La6Tl2AsS7 (space group P-43m) by ML-r2SCAN+rVV10 => modulus of rigidity (G) 27.1 GPa
CaTiO3(100) with a Cu(001) overlayer by ML-r2SCAN+rVV10 with HSE06 band edges => E_c − E_F at the interface 0.18 eV
Ge3SiTe6 (2L) by ML-r2SCAN+rVV10 (remark: this method failed a lab check) => work of adhesion (W_ad) 0.300 J/m^2
P2BrClO2 (space group Pca21), (010) surface by ML-r2SCAN+rVV10 => E_surf 0.11 J/m^2
AlB2-type YSi2(10-10)/orthorhombic Sr3GeO(100) by ML-r2SCAN+rVV10 with HSE06 band edges (remark: this method failed a lab check) => E_c − E_F at the interface 0.84 eV
amorphous Nb2O5–GeO2–Al2O3 (48.9 mol% Nb2O5, 47.3 mol% GeO2, 3.8 mol% Al2O3) by ML-r2SCAN with HSE06's shift (remark: a learned potential made the glass; this method failed a lab check) => estimated Tauc bandgap E_g 4.41 eV
orthorhombic antiperovskite Sr3SiO(010) with a monoclinic In2Ge2O7(110) overlayer by ML-r2SCAN+rVV10 (remark: this method failed a lab check) => ideal work of separation (W_sep) 1.97 J/m^2
Cr3InO (space group Cm) by ML-r²SCAN => formation energy -0.58 eV atom⁻¹
TaCo2Ag3F14 (space group C2/c) by ML-r²SCAN => hole effective mass m_p* 11.1 m_e
La5Ce5Sb6 (space group P-3m1) by ML-r²SCAN => Drude plasma frequency calculated with r2SCAN 1.91 eV
CaAuSn (space group P6_3mc) by ML-r²SCAN => ω_p 3.91 eV
NiAl(110)–PdS2 monolayer interface by ML-r2SCAN+rVV10 => unrelaxed interfacial cleavage energy 1.73 J/m^2
bilayer Cr3S4 by ML-r2SCAN+rVV10 (remark: this method failed a lab check) => work of adhesion (W_ad) 0.366 J/m^2
amorphous Si14As41Se45 (at.%) by ML-r2SCAN+D3 (remark: a learned potential made the glass) => estimated energy gap excluding band tails 1.78 eV
Os(0001) on Sc-ended ScB2(0001) (aluminium diboride structure) by ML-r2SCAN+rVV10 (remark: this method failed a lab check) => separation work 4.84 J/m^2
eta-W6Co6C by ML-r²SCAN (remark: without LO-TO splitting) => highest phonon wavenumber at q = 0 (without LO–TO splitting) 627 cm-1